Rough figures, taken from calculations and perturbed at random

{"formula": "wurtzite ZnO", "sg": "P63mc", "case": "Ag on Zn's site next to a vacancy of O", "xc": "approximate HSE", "E_bind (Fermi energy at mid-gap, > 0 is attractive) [eV]": 1.64}
{"formula": "alpha-Al2O3", "case": "C–Ge complex (C_O–Ge_Al)", "xc": "approximate HSE", "remark": "C_O–Ge_Al(+5) may not be converged; C_O(+4) may not be converged", "E_bind ((C_O-Ge_Al)[+5] formed from C_O[+4] + Ge_Al[+1], > 0 is attractive) [eV]": -1.23}
{"formula": "zincblende GaAs", "case": "Cu–Mg complex (Cu_Ga–Mg_Ga)", "xc": "approximate HSE", "E_bind ((Cu_Ga-Mg_Ga)[-1] formed from Cu_Ga[0] + Mg_Ga[-1], > 0 is attractive) [eV]": 0.02}
{"formula": "wurtzite AlN", "sg": "P63mc", "case": "Be on Al's site next to Zn on Al's site", "xc": "approximate HSE", "E_bind ((Be_Al-Zn_Al)[+1] formed from Be_Al[0] + Zn_Al[+1], > 0 is attractive) [eV]": 0.52}